Estimated by a model fitted to DFT

estimated r²SCAN+rVV10 gives Cd (0001) (P63/mmc) on top of NiSb (10-10) (P63/mmc) an interface separation energy of 1.11 J m-2.
estimated r²SCAN+rVV10 predicts that PdGa (110) (P213) on top of SiO2 (001) (P41212) (remark: this method failed a lab check: work of separation) has an interface separation energy of 1.44 J m-2.
estimated r²SCAN+rVV10 gives NbGe2 (10-10) (P6222) on top of Nb3S4 (10-10) (P63/m) an interface separation energy of 2.34 J m-2.
estimated r²SCAN+rVV10 gives Pm-3m FeNi3(110) on Pm-3m Ni3Si(100) an interface separation energy of 4.5 J m-2.
estimated r²SCAN+rVV10 predicts that Ti (0001) (P63/mmc) on top of K2SiF6 (110) (Fm-3m) (remark: this method failed a lab check: work of separation) has an interface separation energy of 0.5 J m-2.
estimated r²SCAN+rVV10 predicts that BaMg2Bi2 (0001) (P-3m1) on top of BeS (110) (F-43m) has an interface separation energy of 0.35 J m-2.
estimated r²SCAN+rVV10 predicts that W2B (211) (I4/mcm) on top of SrMg (110) (Pm-3m) has an interface separation energy of 2.53 J m-2.
estimated r²SCAN+rVV10 predicts that Cr2AlC (10-10) (P63/mmc) on top of ZnSnSb2 (110) (I-42d) (remark: this method failed a lab check: work of separation) has an interface separation energy of 1.4 J m-2.
estimated r²SCAN+rVV10 predicts that NiAs (10-10) (P63/mmc) on top of Ta5N6 (0001) (P63/mcm) has an interface separation energy of 2.34 J m-2.
estimated r²SCAN+rVV10 gives P63/mmc Cr2AlC(0001) on P63/mmc Be(10-10) an interface separation energy of 4.91 J m-2.
estimated r²SCAN+rVV10 gives HoMg (100) (Pm-3m) on top of TiIr3 (110) (Pm-3m) an interface separation energy of 4.69 J m-2.
estimated r²SCAN+rVV10 predicts that ScSb (100) (Fm-3m) on top of Cu3Al (021) (Pmmn) has an interface separation energy of 1.76 J m-2.
estimated r²SCAN+rVV10 predicts that Pm-3m FeRh(110) on Pnma CaSnO3(010) (remark: this method failed a lab check: work of separation) has an interface separation energy of 2.47 J m-2.
estimated r²SCAN+rVV10 gives YGe (111) (Cmcm) on top of TiS2 (0001) (P-3m1) (remark: this method failed a lab check: work of separation) an interface separation energy of 1.31 J m-2.
estimated r²SCAN+rVV10 predicts that Mg4Nb2O9 (0001) (P-3c1) on top of GeSe (100) (Pnma) has an interface separation energy of 0.56 J m-2.
estimated r²SCAN+rVV10 gives TiGe2 (111) (Fddd) on top of Nb2Se (001) (C2/m) an interface separation energy of 1.01 J m-2.